Machine-learning estimates, not calculations

Formula & Symmetry & Case & Method & Diffusion barrier [eV] \\
\hline
HfO2 & Pca21 & interstitial N [+3], polar orthorhombic & ML-r2SCAN & 0.89 \\